Output of a DFT surrogate for real and hypothetical materials (not first-principles results):

ML-r2SCAN gives a neutral N-site vacancy (V<sub>N</sub>) in Ti<sub>3</sub>NS<sub>3</sub> [#11] (nitrogen chemical potential at its upper limit) a ΔE<sub>f</sub> of 3.6 eV.
ML-r2SCAN+rVV10 predicts that melt-quenched amorphous Bi<sub>0.27</sub>Te<sub>0.28</sub>Se<sub>0.45</sub> (remark: a learned potential made the glass) has a Young modulus of 21 GPa.
ML-r2SCAN+rVV10 with HSE06 band edges gives NbRh<sub>3</sub>(100) on a cubic GeTe(100) substrate (remark: this method failed a lab check) a Φ<sub>Bn</sub> of 0.3 eV.
ML-r2SCAN with HSE06 band edges predicts that a Ni dopant on a Li site (Ni<sub>Li</sub>) in LiIn<sub>2</sub>PS<sub>2</sub> [#119] (Δμ at the growth limit of lowest defect ΔH<sub>f</sub>) (remark: further charges may be stable) has a formation energy with the Fermi level at midgap of 0.6 eV.
ML-r2SCAN gives NaLaCdF6 [P3] an electron effective mass of 0.7 m_e.
ML-r2SCAN+rVV10 predicts that amorphous Zr34Si26Al21Hf19 oxide (remark: a learned potential made the glass) has a mass density (ρ) of 5.0 g/cm3.
ML-r2SCAN predicts that Mg7Sn4BiIr4Pd [Cmcm] has a plasma frequency of 3.6 eV.
ML-r2SCAN gives Ba<sub>2</sub>HgGe [#225] an average linear thermal expansion coefficient at 300 K of 22 ppm/°C.
ML-r2SCAN predicts that Sr<sub>2</sub>Y<sub>2</sub>ScPt<sub>2</sub>Au<sub>4</sub> [#71] has a G-modulus of 24 GPa.
an ML model of a learned potential predicts that melt-quenched amorphous Al<sub>0.71</sub>Sc<sub>0.16</sub>Sr<sub>0.1</sub>Si<sub>0.03</sub>O<sub>1.46</sub> has a mass density (ρ) of 3.2 g/cm3.
ML-r2SCAN predicts that IrAsP [#4] has a low-frequency dielectric constant of 22.
ML-r2SCAN+rVV10 gives Li<sub>12</sub>Ga<sub>4</sub>O<sub>11</sub> [#8] a G-modulus of 56 GPa.